| compound | space group | case | method | remark | result |
|---|---|---|---|---|---|
| InAs/Hg0.5625Cd0.4375S0.75Te0.25, pseudomorphic on In0.5Al0.5As(001) | - | - | ML-HSE06+SOC | - | estimated first layer's gap 0.330 eV |
| Mg30MnGaO32 | P4/mmm | - | ML-r2SCAN+U | - | hole density of states mass 9.0 m_e |
| CoCu12IrW2S16 | F-43m | - | ML-r2SCAN | - | largest longitudinal g 24 mV m/N |
| KMn2(TeO4)2(OH)2 | C2/m | (001) surface | ML-r2SCAN | - | estimated gap at face 1.09 eV |
| Mg5VCl12 | C2/m | - | ML-r2SCAN+U shifted to the HSE06 gap | - | efficiency of an ideal solar cell 0.5 μm thick by direct absorption 0.1 % |
| Y3CAs | Cmcm | - | ML-r2SCAN | - | elastic constant (C11) 159 GPa |
| FrTmTe2 | R-3m | - | ML-r2SCAN+SOC | 4f levels left out | r2SCAN gap with the coupling 1.25 eV |
| Ti2Ni12C7 | P-6 | - | ML-r2SCAN | - | states at the Fermi level 0.545 per eV per atom |
| barium bismuth tantalate (BaBi2Ta2O9) | I4/mmm | (102) surface, from the bulk band edges | ML-r2SCAN | - | electron affinity 3.55 eV |
| SrMg2Bi2 | P-3m1 | Ag on Mg's site | ML-HSE06 | further charges may be stable | transition level below conduction band (0/-1) 1.15 eV |
| HfFeZnCu | I-4m2 | - | ML-r2SCAN | - | interband ε2 (0.5 eV) 55 |
| MgNiGa2 | Cmcm | - | ML-r2SCAN | - | interband ε2 (0.5 eV) 57 |
| Zr15Zn2Ni5 | P2/m | - | ML-r2SCAN | - | mean sound speed 2.62 km/s |
| AuPdTl2H6 | P-3m1 | - | ML-r2SCAN shifted to the HSE06 gap | - | refractive index at 589 nm (across c) 3.18 |
| Sr2CaC6O6N6 | R-3 | - | ML-r2SCAN | - | cohesive energy with spin-orbit coupling 5.97 eV/atom |
| Mn8Ir4Pd27Pt9 | P4/mmm | - | ML-r2SCAN | - | spin polarisation at Fermi level -4 % |